Machine-learning estimates, not calculations

formula & method & remark & ideal work of separation [J/m2] \\
\hline
C15 YNi$_{2}$(110) on a fcc Pt(111) substrate & ML-r2SCAN+rVV10 & - & 4.77 \\
cubic YPd$_{3}$(110) on a tetragonal Ta$_{5}$Si$_{3}$(110) substrate & ML-r2SCAN+rVV10 & - & 4 \\
tetragonal Y$_{2}$BiO$_{2}$(001) on a stannite Cu$_{2}$CdGeTe$_{4}$(103) substrate & ML-r2SCAN+rVV10 & this method failed a lab check: work of separation & 2.39 \\
tetragonal Cr$_{5}$B$_{3}$(101) on a cubic ZrMo$_{2}$(110) substrate & ML-r2SCAN+rVV10 & - & 5.3 \\
cubic Ir(100) on an orthorhombic RuB$_{2}$(110) substrate & ML-r2SCAN+rVV10 & - & 5.2 \\
hexagonal Dy(10-11) on a rhombohedral RbDyO$_{2}$(10-11) substrate & ML-r2SCAN+rVV10 & this method failed a lab check: work of separation & 1.28 \\
La(111) bonded to C(001) (diamond structure) & ML-r2SCAN+rVV10 & this method failed its lab check & 3.16 \\
orthorhombic Cu$_{2}$SnTe$_{3}$(101) on a hexagonal GaS(0001) substrate & ML-r2SCAN+rVV10 & this method failed a lab check: work of separation & 0.25 \\
tetragonal Ni$_{3}$P(110) on a cubic Ti$_{2}$C(100) substrate & ML-r2SCAN+rVV10 & - & 3.86 \\
orthorhombic GeSe(100) on a rhombohedral MnTiO$_{3}$(0001) substrate & ML-r2SCAN+rVV10 & - & 0.69 \\
Fm-3m ThGe(100) on Pn-3m Cu2O(111) & ML-r2SCAN+rVV10 & this method failed a lab check: work of separation & 2.12 \\
Li(110) bonded to NbC(110) (rock salt structure) & ML-r2SCAN+rVV10 & this method has passed no lab check, and failed one on pairs that react & 2.76 \\
fluorite-type PtIn$_{2}$(110) on a hcp Os(0001) substrate & ML-r2SCAN+rVV10 & - & 3.23 \\
Pnma Co2Si(001) on I4/mcm Hf2Ge(112) & ML-r2SCAN+rVV10 & - & 3.85 \\
Pm-3m Ca3SnO(100) on P42/mmc PtS(101) & ML-r2SCAN+rVV10 & - & 1.65 \\
L12 ThRh$_{3}$(110) on a hexagonal SrP(10-10) substrate & ML-r2SCAN+rVV10 & this method failed a lab check: work of separation & 2.75 \\
cubic ScAl$_{3}$(100) on a tetragonal Ca$_{4}$As$_{2}$O(001) substrate & ML-r2SCAN+rVV10 & this method failed a lab check: work of separation & 0.88 \\
orthorhombic Pd$_{2}$B(010) on a fcc Ag(111) substrate & ML-r2SCAN+rVV10 & - & 2.17 \\
rhombohedral Ni$_{3}$Se$_{2}$(10-11) on a hexagonal LaCu$_{2}$(10-11) substrate & ML-r2SCAN+rVV10 & - & 1.8 \\
Nb(110) bonded to LiTaO$_{3}$(11−20) (lithium niobate structure) & ML-r2SCAN+rVV10 & this method failed a lab check: a work of adhesion's change between two substrates & 2.32 \\
cubic FeNi$_{3}$(100) on a MAX-phase Ti$_{2}$AlN(0001) substrate & ML-r2SCAN+rVV10 & - & 5.9 \\
Pm-3m BaSnO3(100) on Cmcm DyCl3(001) & ML-r2SCAN+rVV10 & - & 0.26 \\
MAX-phase Ti$_{2}$AlN(0001) on a hexagonal SrPd$_{5}$(0001) substrate & ML-r2SCAN+rVV10 & - & 5.3 \\
cubic LaH$_{2}$(111) on an orthorhombic W$_{2}$C(010) substrate & ML-r2SCAN+rVV10 & - & 3.16 \\